Estimates from a network trained on simulations (not first-principles results):

With ML-HSE06 + spin-orbit coupling, we obtain for Zn0.4375Cd0.5625S0.5625Te0.4375/In0.75Al0.1875Ga0.0625As0.75Sb0.25 (substrate: InAs0.6875Sb0.3125(001)) (remark: this method failed a lab check) an electron barrier from the first layer into the second of -0.4 eV.
With ML-DD-RSH-CAM, we obtain for interstitial lithium (Li_i) in orthorhombic TaI2Cl2 (space group Immm) (remark: further charges may be stable) a transition level above valence band (+1/0) of 2.2 eV.
With ML-r²SCAN, we obtain for TiInBi (space group Fddd) a formation energy of -0.1 eV per atom.
With ML-r²SCAN+rVV10, quasi-harmonic to first order, we obtain for tetragonal lead gadolinium selenide PbGd4Se3 (space group I4/mmm) a mean linear thermal expansion at 300 K by r2SCAN of 12 10⁻⁶/K.
Calculations on La3Th4Ta3Cr9N19 (space group Cmcm) with ML-GGA-PBEsol yield a shear modulus of 128 GPa.
With ML-HSE06 + spin-orbit coupling, we obtain for AlGaP (81.25% Al)/AlGaP (50% Al) (substrate: GaP(001)) (remark: this method failed a lab check) a hole barrier from the first layer into the second of -0.2 eV.
With ML-r²SCAN+rVV10, we obtain for the (10-2) surface of Cs2TeSe3 (space group P21/c) a surface energy of 0.2 J/m².
With ML-r²SCAN with HSE06 band edges, we obtain for a NbGa3/GaN(10-10) Schottky contact (remark: this method failed a lab check) an electron barrier of 0.8 eV.